{"formula": "V2Sb2O7", "sg": "P21/c", "xc": "ML-r2SCAN+U", "hole eff. mass [m0]": 7}
{"formula": "Li2ZnSiTe4", "sg": "I-42m", "case": "carriers: holes", "xc": "ML-HSE06 with spin-orbit coupling where it matters, averaged at 300 K, over all directions", "average hole effective mass (HSE06) [m0]": 0.5}
{"formula": "Hf3Zr4TiO16", "sg": "I-4m2", "xc": "ML-r2SCAN meta-GGA", "hole eff. mass [m0]": 2.3}
{"formula": "Mg2InNbO6", "sg": "R3", "xc": "ML-r2SCAN meta-GGA", "hole eff. mass [m0]": 3}
{"formula": "olivine-type Mg2GeS4", "xc": "ML-r2SCAN+rVV10, averaged at 300 K", "⟨mh*⟩ [m0]": 1.3}
{"formula": "LiV2Co2PO10", "sg": "P-1", "xc": "ML-r2SCAN+U", "hole eff. mass [m0]": 10}
{"formula": "PbIn2I4", "sg": "R3m", "xc": "ML-r2SCAN+rVV10", "hole eff. mass [m0]": 0.6}
{"formula": "Ni3As2O6", "sg": "P21/c", "xc": "ML-r2SCAN meta-GGA", "hole eff. mass [m0]": 5}
{"formula": "Na4UGeTe5O2", "sg": "I4/m", "xc": "ML-r2SCAN meta-GGA", "hole eff. mass [m0]": 1.2}
{"formula": "RbHgScF6", "sg": "P312", "xc": "ML-r2SCAN meta-GGA", "hole eff. mass [m0]": 17}
{"formula": "Tl3Cd2MgF9", "sg": "P-3m1", "xc": "ML-r2SCAN+U", "hole eff. mass [m0]": 2.5}
{"formula": "FrCs3Rb2Hf2F14", "sg": "Cc", "xc": "ML-r2SCAN meta-GGA", "hole eff. mass [m0]": 37}
{"formula": "AlZn8Cd3SbTe11", "sg": "Cm", "xc": "ML-r2SCAN meta-GGA", "hole eff. mass [m0]": 0.5}
{"formula": "Li2BaSe2", "sg": "P-3m1", "xc": "ML-r2SCAN meta-GGA", "hole eff. mass [m0]": 1.0}
{"formula": "Y2BeO4", "sg": "Pnma", "xc": "ML-r2SCAN meta-GGA", "hole eff. mass [m0]": 2.5}
{"formula": "BaCd2Te3", "sg": "Pmn21", "case": "carriers: holes", "xc": "ML-HSE06 with spin-orbit coupling where it matters, averaged at 300 K, over all directions", "average hole effective mass (HSE06) [m0]": 0.6}